crystal, space group, case, method, remark, result
Sc₅Si₃–c-BN (110) interface, -, -, ML-DFT-r2SCAN, -, interfacial energy γ 2.52 J m⁻²
hexagonal BaAl₂O₄ (0001)/cubic TiCoSb (110) junction, -, -, ML-r²SCAN+rVV10 with HSE06 band edges, -, valence band lineup (BaAl₂O₄ measured from TiCoSb) -3.46 eV
niobium oxyphosphate, #36, Zr_P defect, ML-DFT-HSE06, further charges may be stable, ε(+1/0) − Ev 1.12 eV
YLuO3/BaSnO3 on SrHfO3(001), -, -, an ML model of a dielectric-dependent hybrid with spin–orbit coupling, this method failed a lab check, conduction band lineup (BaSnO₃ measured from YLuO₃) -3.98 eV
Mn in the Co matrix (T = 600 K), -, -, ML-DFT-r2SCAN, -, ΔG_seg at grain boundaries -0.25 eV
strontium orthosilicate, #14, Li_Sr defect, ML-DD-RSH-CAM, further charges may be stable, ε(+1/0) − Ev 1.58 eV
monolayer MoSe₂/PdBi₂ interface, -, -, ML-r²SCAN+rVV10 with HSE06 band edges, this method failed a lab check, n-type Schottky barrier height 0.39 eV
hafnium lanthanum zirconium oxynitride glass (Hf₀.₅₉La₀.₃₁Zr₀.₁O₀.₈₄₇N₀.₆₆₅), -, -, ML-r²SCAN+rVV10, a learned potential made the glass, mass density 8.16 g/cm³
Te₀.₃₇Ga₀.₃₃Nb₀.₂₄Si₀.₀₆ glass, -, -, ML-r²SCAN with HSE06's shift, a learned potential made the glass; this method failed a lab check, predicted Tauc band gap 1.40 eV
BaAu2, P6/mmm, (10-11) surface, ML-RPBE, -, NH₂ adsorption energy (RPBE) 0.21 eV
Sr6Tb3Be39Au16, P1, (110) surface, ML-DFT-r2SCAN, -, vacuum work function 3.46 eV
cubic LaPb₃ (100) deposited on triclinic HfZrO₄ (001) [baddeleyite (001)], -, -, ML-r²SCAN+rVV10 with HSE06 band edges, this method failed a lab check, n-type Schottky barrier height 0.89 eV